Estimates, from a fitted model

# ML-estimated minimum direct gap [eV]; ML-estimated thermal conductivity [W/(m K)]; ML-estimated fundamental band gap [eV]; ML-estimated high-frequency dielectric constant; ML-estimated characteristic Debye temperature [K]
Sr5Nb4S15: 1.40, 0.73, 1.5, 8.3, 280
DySI: 3.58, 1.75, 3.5, 4.73, 170
FeI3: 1.55, 1.11, 2.6, 6.0, 120
Mn2Os2O7: 0.40, 5.5, 0.62, 10.0, 440
Bi2Te1.857Se0.9136S0.2284: 0.24, 0.77, 0.29, 25.4, 170
YMg6S10: 3.17, 1.92, 3.0, 5.1, 390
N2OSeSCl2: 3.06, 1.19, 2.7, 3.76, 170
Si0.8C0.2: 1.68, 53, 1.1, 10.2, 750
Ga1.41Fe0.59O3: 3.29, 7.8, 2.7, 4.36, 590
orthorhombic TmEuCuS3 (space group Cmcm, #63): 1.79, 1.49, 1.9, 6.5, 270
Cd3SCl4: 4.56, 1.01, 3.7, 3.81, 190
Rb4Sc2S5: 3.31, 1.31, 2.9, 3.91, 230
Er2MnS4: 2.43, 2.86, 2.5, 5.7, 260
Ge2OS: 2.15, 2.51, 1.9, 7.8, 270
O7Os2Sr2: 0.39, 3.45, 0.22, 8.5, 400
BaPr2CdTe5: 1.22, 0.61, 1.3, 8.6, 180